Predictions of a model fitted to DFT for known or invented materials (not calculations)

When tetragonal Ni₂TaTi (space group P4/mmm) is calculated with ML-r2SCAN, the interconnect figure of merit ρλ is 8.4 ×10⁻¹⁶ Ω m². When hexagonal perovskite NiRbCl₃ (300 K) is calculated with ML-r2SCAN+U+rVV10, the mode-heat-capacity-weighted average anharmonic linewidth as a percentage of frequency is 5.69.